None of the values below was calculated or measured; each is a machine-learned estimate of what the named method would yield. Some random noise has been added.

Based on estimated hybrid DFT (HSE06), the interstitial trapping energy (energy before capture minus energy after, neutral charge states throughout) for silicon-I containing an extra C atom between lattice sites attached to the vacancy-centred Ge3V cluster is estimated at about 5.7 eV.
Property: best-site segregation energy; system: one Zn atom in place of a host Si atom at the interface of HfGe on Si (111) (remark: an idealized interface); estimated DFT (r2SCAN) value: -1.9 eV.
At the estimated hybrid DFT (HSE06) level, the pairing energy (energy cost of separating the pair) for neutral pair from neutral constituents for the (Sb_Si + Zn_i) complex in diamond cubic elemental silicon is 0.2 eV.
Modelling a single Bi atom replacing Si in the interfacial region of NbB₂/Si (110) (remark: an idealized interface) with estimated DFT (r2SCAN), one finds that the segregation energy (best interface site versus semiconductor bulk, negative values favour pile-up) is -1.38 eV.
The table lists the estimated DFT (r2SCAN) segregation energy per dopant atom for LaGe on Si (110) with one F atom in an interstitial position at the interface (remark: an idealized interface) as about -3.0 eV.
According to estimated hybrid DFT (HSE06), the binding energy of the complex (neutral pair from neutral constituents, positive means attraction) for a complex of substitutional P on the O site and a Ru interstitial defect in cuprite cuprous oxide equals 2.0 eV.
As for the O-S pair (Oᵢ–Sᵢ) in α-Ge, the binding energy (positive if they attract) (between neutral defects) with estimated hybrid DFT (HSE06) comes out at 0.6 eV.
We consider interstitial Na at the boundary between Ge (100) and a film of Sc₃Si₅ (AlB2 type with ordered vacancies) (remark: an idealized interface), for which the estimated DFT (r2SCAN) interface segregation energy is -1.64 eV.
The short answer is that the estimated DFT (r2SCAN) film-substrate work of separation (including relaxation, with the impurity remaining on the surface where it is more stable) for the Ag (111)-on-N-terminated ε-Fe2N-type Ta₂N (112̄1) interface carrying H at a dose of 2.9e14 cm^-2 (remark: not checked against measurements) is 1.1 J m-2.
The estimated r2SCAN+rVV10 prediction for the relaxed film-substrate work of separation of the CuAu (101)/TiSi₂ (111) (C54 type) stack with 7.4 Mg atoms per square nanometre between the layers (remark: this method has passed no lab check, and failed one on pairs that react) is 1.89 J m-2.
